Surrogate-model predictions

Crystal; Case; Theory; Remark; 0/-2 thermodynamic level below the CBM [eV]
monoclinic HfO2; P_Hf-Ti_Hf complex; ML-estimated HSE06; shallow levels aren't counted; 1.45